Properties predicted by machine learning for real and hypothetical materials:

amorphous Zn61As35In4 oxide / ML-r²SCAN+rVV10 (remark: a learned potential made the glass) / modulus of elasticity in tension 77 GPa
LaAuFe [F-43m], single Au ↔ Fe site swap, charge: 0 / ML-r²SCAN+rVV10 / site-exchange energy for two neighboring atoms -0.04 eV
Pd3S8 [R-3] / ML-r²SCAN / average linear thermal expansion coefficient at room temperature 11.9 ppm/K
KW5ReAsTe7(001) surface [P1] / ML-RPBE / C adsorption energy (RPBE) 3.24 eV
amorphous Ta1O1.82N0.45 on GaN / ML-r²SCAN with hybrid band edges (remark: a learned potential made the glass; this method failed a lab check) / ΔEc (Ta1O1.82N0.45 relative to GaN) 0.81 eV
Fe3Te2S2 [P-6m2] / ML-r²SCAN / plasma frequency 1.83 eV
Sr2Lu4GeS3N [Amm2] / ML-r²SCAN / bulk resistivity at room temperature 51 uOhm cm
Sc4Ga4NiRh4 [C2/m] / ML-GGA-PBEsol / estimated VBM–CBM gap 0.00 eV
Pb3InPu2O9 [P63/mmc] / ML-r²SCAN / estimated VBM–CBM gap 0.47 eV
ordered CaCl0.5Br1.5 [P-3m1] / ML-r²SCAN+rVV10 / hole effective mass mp* 1.63 m0
a-Ta2O5-HfO2-GeO2 (41.4 mol% HfO2 and 15.7 mol% GeO2, balance Ta2O5) / ML-r²SCAN (remark: a learned potential made the glass) / static dielectric constant 16.5
Al0.3125Ga0.6875As0.875P0.125/In0.5Al0.375Ga0.125As0.9375P0.0625 heterojunction, coherently strained to (110)-oriented Si / ML-HSE06+SOC (remark: this method failed a lab check) / band offset VBM(Al0.3125Ga0.6875As0.875P0.125) − VBM(In0.5Al0.375Ga0.125As0.9375P0.0625) -0.20 eV
Ti3Ta/a-ZrO2 stack, interfacial oxygen 2 nm⁻² / ML-r²SCAN (remark: a learned potential made the glass) / unrelaxed work of adhesion 4.45 J/m2
Li2CaTi2VInF16 [P-1] / ML-r²SCAN+U / hole effective mass mp* 20.5 m0
orthorhombic perovskite-structured LaScO3 (001)–Cd (0001) interface / ML-r²SCAN+rVV10 (remark: this method failed a lab check) / work of separation 0.68 J/m2
CaFeTc2O6 [P42/nmc] / ML-r²SCAN+U / ΔHf -2.05 eV per atom